Properties predicted by machine learning (not first-principles results).

[ML-r2SCAN+rVV10 with HSE06 band edges] Fd-3m ZnAl2S4(110) on Pm-3m LaAlO3(110): VBM of ZnAl2S4 relative to LaAlO3 = 1.12 eV